These calculated values have been blurred a little, so none is exact

garnet Y3Al5O12, Ru_i diffusion, charge state +4, unpaired electrons: 2
functional: approximate HSE06
remark: In r2SCAN a form with the displaced host atom further from the guest, or the host further rearranged, lies up to 0.2 eV below the lowest compact form
energy barrier for three-dimensional migration: 1.52 eV

fcc Ni, diffusion of Ni-site Re via Ni vacancies
functional: approximate r2SCAN
energy barrier for three-dimensional migration: 1.85 eV

orthorhombic Si2N2O, Li_i diffusion, charge state +1
functional: approximate r2SCAN
migration barrier Em in the [0 0 1] direction: 0.28 eV

3C-SiC, diffusion of Si-site Bi via Si vacancies, charge state -1, unpaired electrons: 2
functional: approximate r2SCAN
remark: The final single points moved r2SCAN's barrier by +0.19 eV, so it depends on the k-points, or on which electronic state a run finds; At the lowest form or the saddle a carrier is only weakly bound, and spreads over much of the supercell; In HSE06 the form with 0 unpaired electrons is 0.09 eV lower, and its own barrier is 4.93 eV
energy barrier for three-dimensional migration: 4.86 eV